| compound | space group | system | theory | remark | result |
|---|---|---|---|---|---|
| interface between NbH2 and GaAs (100) | - | - | ML-r²SCAN | - | interface energy E_int 1.05 J/m² |
| orthorhombic AgNa2As | Cmcm, No. 63 | diffusion of interstitial silver, ion charge: 1, path: the easiest | ML-HSE06 on a learned potential's paths | - | migration barrier 0.26 eV |
| tetragonal InAsO4 | I41md, No. 109 | - | ML-r²SCAN | - | modulus of rigidity (G) 85 GPa |
| amorphous Pb0.3Ge0.38As0.32 | - | - | ML-r²SCAN+rVV10 | a learned potential made the glass | ρ 6.67 g/cm^3 |
| monoclinic Bi4Sb2S9(010) surface | P21/m, No. 11 | from the bulk band edges | ML-r²SCAN+rVV10 | - | ionisation energy 5.68 eV |
| bilayer MnAs2 | - | - | ML-r²SCAN+rVV10 | this method failed a lab check | reversible work of separation per unit interface area 0.437 J/m² |
| amorphous Si24Te68Se8 | - | - | ML-r²SCAN+rVV10 | a learned potential made the glass | formation energy 0.00 eV/atom |
| beta-Ti | - | isolated Ag impurity | ML-r²SCAN | - | enthalpy of solution from the pure element 0.20 eV |
| tetragonal SnAlLiSiN4 | I-4, No. 82 | neutral nitrogen vacancy, under nitrogen-rich conditions | ML-r²SCAN | - | energy of formation 3.64 eV |
| Ra3Sm3Cd3Si2P3Se10 | C2/m | - | ML-HSE06 | 4f levels left out | estimated band-gap energy 1.88 eV |
| orthorhombic TiAlScCdO6 | Pna21, No. 33 | - | ML-r²SCAN | - | lattice contribution to the thermal conductivity at 300 K (directional average, single isotope per element, r2SCAN + BTE) 3.7 W m⁻¹ K⁻¹ |
| Fm-3m Al(111) on Im-3m Mo(111), fit 2 | - | - | ML-r²SCAN+rVV10 | this method failed a lab check | work of separation (WoS) 4.08 J/m² |
| tetragonal ordered Mg0.5Zn0.5Cu | P4/mmm, No. 123 | - | ML-r²SCAN | - | E_form -0.08 eV/atom |
| ZnxCd1−xS (x = 0.3125)–InxAl1−xP (x = 0.9375) heterointerface on a (001) GaAs substrate | - | - | ML-HSE06+SOC | this method failed a lab check | conduction band step from Zn0.3125Cd0.6875S to In0.9375Al0.0625P 0.25 eV |
| SnNb(PO4)2 | C2/m | - | ML-r²SCAN | without LO-TO splitting | maximum zone-center phonon frequency (no LO-TO splitting) 1186 cm^-1 |
| a-SiO2/a-HfO2 interface with Tb–Ba oxide interlayer (cation ratio 75:25) | - | - | ML-r²SCAN | a learned potential made the glass; this method failed a lab check; the HfO2 is largely crystalline | threshold-voltage change (ΔVTH) -0.723 V |
| Sc10Nb2Zn2FeRh | Cm | - | ML-r²SCAN | - | B0 78 GPa |
| orthorhombic U6Co3As4P4Rh3 | Amm2, No. 38 | - | ML-r²SCAN | - | E_form -0.97 eV/atom |
| Ca2SnO4 (101) covered by FeCo (110) | - | - | ML-r²SCAN+rVV10 | this method failed a lab check | work of separation (WoS) 1.53 J/m² |
| orthorhombic GaInLiAsS2 | Imm2, No. 44 | - | ML-r²SCAN+rVV10 | - | E_form -0.86 eV/atom |
| cubic Cd3PbCs4Cl12 | Im-3m, No. 229 | - | ML-r²SCAN+rVV10 | - | average electron effective mass 0.39 m_0 |
| Co2Si on BeTe(001) | - | - | ML-r²SCAN | - | interface energy E_int 1.80 J/m² |
| orthorhombic Ga2ZnSr3(131) surface | Cmmm, No. 65 | - | ML-RPBE | - | E_ads(O) from RPBE -1.51 eV |
| monoclinic Zn2Ru3In2 | C2/m, No. 12 | - | ML-r²SCAN | - | E_form 0.00 eV/atom |
| NH4In4ICl4 | P-4 | - | ML-r²SCAN+rVV10 | - | B0 19.2 GPa |
| orthorhombic Sc2SeS2 | Immm, No. 71 | iron on the sulfur site | ML-r²SCAN with HSE06 band edges | further charges may be stable | (0/+) level relative to the valence band maximum 1.24 eV |
| Pt3Sn (111)/C-terminated WC (0001) stack | - | - | ML-r²SCAN+rVV10 | this method failed a lab check | interfacial cleavage energy 3.85 J/m² |
| amorphous Ge47Mg25Al19Sr9 oxide | - | - | ML-r²SCAN | a learned potential made the glass | estimated electronic band gap taking tail states into account 3.67 eV |
| Ca2Sn3O8 | C2/m | (010) surface | ML-r²SCAN | - | surface energy 1.23 J/m² |
| tetragonal ZnAg2SiTe4 | I-4, No. 82 | arsenic on the silicon site | ML-HSE06 | further charges may be stable | (0/+) level relative to the valence band maximum 0.58 eV |
| tetragonal Si2GeMo3O15 | P4/n, No. 85 | - | ML-r²SCAN and HSE06 | - | total (electronic + ionic) dielectric constant 9.2 |
| amorphous silicon calcium oxynitride (Ca/(Si+Ca) = 0.15, N/(N+O) = 0.9) | - | - | ML-r²SCAN+rVV10 | a learned potential made the glass | Young's modulus 200 GPa |